Co2O(GaO3) [P2/m, #10]
functional: ML-r2SCAN+U and HSE06
clamped-ion dielectric permittivity ε(∞): 5.15